These calculated values have been blurred a little, so none is exact.

If you need the interfacial segregation energy relative to bulk GaAs for In0.25Ga0.75As on GaAs(001) with Cu incorporated interstitially at the interface (0.78×10¹⁴ per cm²), approximate DFT (r2SCAN) gives about -0.12 eV.
Here the interfacial segregation energy relative to bulk Al0.25Ga0.75As for antimony occupying the arsenic site at the boundary between the Al0.25Ga0.75As layer and the underlying GaAs(001) (1.56×10¹⁴ per cm²) is given by approximate hybrid DFT (HSE06) as -0.05 eV.
Approximate hybrid DFT (HSE06) | Sn substituting for Ge or Si at the interface of Ge grown on Si0.25Ge0.75(001) (1.59×10¹⁴ per cm²) (remark: the alloy is an ordered stand-in) | interfacial segregation energy relative to bulk Si0.25Ge0.75 | about 0.0 eV
For reference, the approximate DFT (r2SCAN) interfacial segregation energy relative to bulk Si0.5Ge0.5 for Sn in place of Ge or Si at the interface of Si0.5Ge0.5 on Si(001) (1.69×10¹⁴ per cm²) (remark: the alloy is an ordered stand-in) is -0.03 eV.
According to approximate DFT (r2SCAN), the segregation energy from bulk Si for Sn incorporated on Ge or Si sites at the boundary between the Si0.75Ge0.25 layer and the underlying Si(110) (1.19×10¹⁴ per cm²) (remark: the alloy is an ordered stand-in) equals 0.0 eV.
